Surrogate-model predictions

crystal; method; remark; W_sep [J/m²]
Au(111) [Fm-3m] on Ag2BaGeS4(100) [I-42m]; ML-estimated r²SCAN+rVV10; this method failed a lab check: work of separation; 0.9
MgH2(110) [P42/mnm] on AlSb(100) [F-43m]; ML-estimated r²SCAN+rVV10; -; 0.94